# ML estimates for possibly hypothetical materials

[ML-r2SCAN+rVV10] C12H12N2O5S (No. 2), (-125) surface: E_vac − E_VBM = 5.81 eV
[ML-r²SCAN] crystalline MoWN2 gate electrode on amorphous Al2O3, interfacial oxygen 2 nm⁻² (remark: a learned potential made the glass; this method failed a lab check): eWF = 4.38 eV
[ML-r²SCAN] crystalline CuTc gate electrode on amorphous Al2O3, interfacial oxygen 2 nm⁻² (remark: a learned potential made the glass): unrelaxed interfacial separation energy per unit area = 1.82 J/m2
[ML-HSE] ZnCaGeS4 (No. 11), (010) surface, from the bulk band edges: E_vac − E_VBM = 6.88 eV
[ML-r2SCAN+rVV10 with HSE06 band edges] PdBi2/monolayer phosphorene (remark: this method failed a lab check): Schottky barrier height for electrons = 0.33 eV
[ML-r²SCAN] Y3Re gate electrode on amorphous Al2O3 (remark: a learned potential made the glass; this method failed a lab check): eWF = 3.36 eV
[an ML model of a learned potential] a-Ge45Sb6Se16Si15Te18: volumetric mass density = 4.68 g cm⁻³
[ML-GW (G0W0 from r2SCAN)] lead tin sulfide Pb4SnS5 (No. 166): predicted band gap = 0.60 eV
[ML-r²SCAN] amorphous Sb66Y25Sc9 oxide (remark: a learned potential made the glass): predicted electronic gap counting tail states = 2.93 eV
[an ML model of an optimally tuned hybrid with spin-orbit coupling] In2WO6 (P2/c): predicted band gap = 4.43 eV
[ML-evGW0] InGa3N4 (Cm): predicted band gap = 2.45 eV
[ML-r²SCAN] NbPtSi–AlN (000-1) interface: interface energy per unit area = 2.52 J/m2
[an ML model of a dielectric-dependent hybrid + spin-orbit coupling] β-In0.5Ga1.5O3/β-AlIn0.25Ga0.75O3 on β-Ga2O3(010) (remark: this method failed a lab check): conduction band offset ΔE_c (positive if lower in the first layer) = 1.13 eV
[ML-r2SCAN+rVV10] a-Hf0.51Si0.4W0.09O2.09 (remark: a learned potential made the glass): volumetric mass density = 5.95 g cm⁻³
[ML-HSE06 + spin-orbit coupling] Mg0.875Hg0.125Se–Sn0.0625Ge0.9375 heterointerface grown on Hg0.3125Mg0.6875S(001) (remark: this method failed a lab check): valence band offset ΔE_v (positive if lower in the second layer) = -1.93 eV
[ML-RPBE] Ba3GaAsN12 (R32), (10-10) surface: RPBE ΔE_ads(*Cl) = -0.55 eV
[ML-r2SCAN+rVV10] cesium rhodium telluride CsRh14Te2 (No. 123), (105) surface: surface energy = 1.18 J/m2
[ML-r²SCAN] Nb-Ru-Ga compound NbRuGa (No. 189), (0001) surface: vacuum work function = 4.12 eV
[ML-r2SCAN+rVV10 with HSE06 band edges] La(111) on ZrO2(100) (polar orthorhombic hafnia structure): Schottky barrier height for electrons = 0.97 eV
[ML-r2SCAN+rVV10 with HSE06 band edges] hexagonal MoS2 (0001)/rhombohedral AgScO2 (0001): valence band offset ΔE_v (positive if lower in the substrate) = -0.46 eV
[an ML model of a dielectric-dependent hybrid + spin-orbit coupling] KNbO3–LaY0.75Al0.25O3 heterointerface grown on NaTaO3(001) (remark: this method failed a lab check): valence band offset ΔE_v (positive if lower in the second layer) = -0.13 eV
[ML-r2SCAN+rVV10 with HSE06 band edges] orthorhombic Ba2ZnAs2 (110) contacted by 3C-Ag (111) (remark: this method failed a lab check): Schottky barrier height for electrons = 0.60 eV
[ML-r2SCAN with hybrid band edges] amorphous AlNbO4 on GaSb (remark: a learned potential made the glass; this method failed a lab check): conduction band offset (CBO, the insulator relative to the semiconductor) = 1.22 eV
[ML-r²SCAN] Hf-Ni-Pd compound Hf2Ni3Pd3 (No. 194): plasma frequency ω_p = 2.29 eV